However they are worded, all statements below give machine-learned estimates of the named method's results, not calculations or measurements. Some random noise has been added.

At the ML-HSE06 level, the pairing energy (neutral defects, isolated defects minus complex) for the Zr-Cu pair (Zr_i–Cu_i) in rutile GeO2 is 0.3 eV.
Using ML-HSE06, we find that the pair binding energy (energy released on pairing) for neutral defects for a Crᵢ-Ruᵢ pair in α-quartz germania (P3₁21) is 2.48 eV.
Next is the molybdenum–manganese complex (Mo<sub>i</sub>–Mn<sub>Ga</sub>) in gallium nitride (GaN), where ML-HSE06 puts the binding energy (positive if they attract) (between neutral defects) at 2.6 eV.
[ML-HSE06] The binding energy E_b (isolated defects minus complex) for neutral pair from neutral constituents for the S_i-Ag_i associate in zinc-blende SiC is about 2.8 eV.
Based on ML-HSE06, the pairing energy (neutral pair from neutral constituents, positive = bound) for a pair made of a chlorine interstitial defect and a strontium atom occupying a silicon lattice site in 3C-silicon carbide (F4̄3m) is estimated at 2.09 eV.
The ML-HSE06 functional places the neutral-pair binding energy for a single beryllium atom replacing Mo adjacent to one silver atom adsorbed on the sheet in monolayer MoS$_{2}$ at about 2.1 eV.
ML-HSE06 puts the binding energy (positive if they attract) (between neutral defects) for the Cu_Ge–Se_O center in quartz-type germanium oxide at about 1.8 eV.
Entry for Li on Ge's site next to interstitial S in rutile GeO2 (P42/mnm): ML-HSE06 Eb for neutral pair from neutral constituents (energy cost of separating the pair) = 6.22 eV.
Density functional theory with ML-HSE06 puts the pairing energy (positive means attraction) for neutral pair from neutral constituents for niobium at the aluminum position next to germanium at the aluminum position (Nb_Al–Ge_Al) in AlAs at 0.56 eV.
For the binding energy of the complex (positive = bound) for neutral defects for a Cr–Fe defect pair (Crᵢ–Feᵢ) in 3C-SiC (F4̄3m), the ML-HSE06 value is 2.6 eV.
Property: binding energy of the complex (neutral defects, positive = bound); system: interstitial Cl next to interstitial Li in C (Fd-3m); ML-HSE06 value: 3.70 eV.
The ML-HSE06 pairing energy for neutral pair from neutral constituents (positive means attraction) for interstitial Mn next to interstitial Zr in 3C-SiC (F-43m) is 2.56 eV.
Entry for the Al_Ga–C_O pair in beta-gallium oxide: ML-HSE06 pair binding energy (isolated defects minus complex) for neutral pair from neutral constituents = -0.7 eV.
